amorphous ZrO2 covered by CuSc
functional: ML-r²SCAN
remark: a learned potential made the glass
unrelaxed W_sep: 4.21 J/m²

Ga3Co on amorphous ZrO2 with 2 O/nm² between them
functional: ML-r²SCAN
remark: a learned potential made the glass
unrelaxed W_sep: 1.66 J/m²

amorphous SiO2 covered by largely disordered AlY
functional: ML-r²SCAN
remark: a learned potential made the glass
unrelaxed W_sep: 2.82 J/m²

amorphous Al2O3 covered by crystalline Zr3ScC4, with 4.5 interfacial O atoms per nm²
functional: ML-r²SCAN
remark: a learned potential made the glass
unrelaxed W_sep: 2.69 J/m²

amorphous Al2O3 covered by AuGa
functional: ML-r²SCAN
remark: a learned potential made the glass
unrelaxed W_sep: 0.84 J/m²

Mn3Co on amorphous ZrO2 with 4.5 O/nm² between them
functional: ML-r²SCAN
remark: a learned potential made the glass
unrelaxed W_sep: 2.98 J/m²

amorphous HfSiO4 covered by crystalline TiRu
functional: ML-r²SCAN
remark: a learned potential made the glass
unrelaxed W_sep: 2.58 J/m²

BaSi3 on amorphous HfSiO4 with 2 O/nm² between them
functional: ML-r²SCAN
remark: a learned potential made the glass
unrelaxed W_sep: 1.58 J/m²